MoIrSi (Pnma); ML-r2SCAN; predicted energy band gap 0.00 eV
a-Sr0.35Ta0.34La0.31O1.19N0.32; ML-r²SCAN with HSE06's shift (remark: a learned potential made the glass; this method failed a lab check); predicted Eg (Tauc) 3.89 eV
TmPtSn (Pnma), (201) facet; ML-r2SCAN; work function φ 3.72 eV
RhGe (rhodium monogermanide) (Pnma), (010) facet; ML-r2SCAN; work function φ 4.62 eV